According to ML-r2SCAN+rVV10 with HSE06 band edges, B2 TbMg (110) on cubic PoO2 (111) (remark: this method failed a lab check; 4f levels left out) has an n-type barrier height of -0.26 eV.
At the ML-r2SCAN meta-GGA level, a-HfSiO4 with a largely disordered Tl3Ni metal gate, with 7 interfacial O atoms per nm² (remark: a learned potential made the glass; this method failed a lab check) shows a WF_eff of 4.99 eV.
At the ML-r2SCAN with HSE06's shift level, amorphous lutetia (remark: a learned potential made the glass; this method failed a lab check) shows an estimated Tauc-plot optical bandgap of 4.93 eV.
At the ML-r2SCAN meta-GGA level, CsLiWO4 (space group P4122) shows an ion-clamped dielectric constant (r²SCAN) of 2.63.